Estimates, from a fitted model

# ML-estimated energy gap [eV]; ML-estimated volume per atom [Å^3]
Zn0.35Cd0.65Cu2SnS4: 1.38 21
Er2B4PbTe2O14: 3.82 12.8
WSe1.21Te0.79: 1.24 22
GaAs0.89Bi0.11: 0.76 23
CsSb3F10: 5.15 18.0
RbTa0.3Nb0.7GeSe5: 1.33 28
Pmn21 Li2CdGeS3.94Se0.06: 3.15 21
Ba2FeGaSe5: 1.12 28
Al0.26Ga2.74Fe: 0.39 15.8
EuRb2Se10: 1.25 30
Pr3AsO7: 4.40 14.5
Mg3Sb0.78Bi1.22: 0.16 27
Br6Co2Mg: 3.47 26
CuTaN1.92C0.08: 1.66 12.2
Na0.2Cs0.8NbO3: 3.46 16.1
Cs2CuCl2Br2: 1.91 34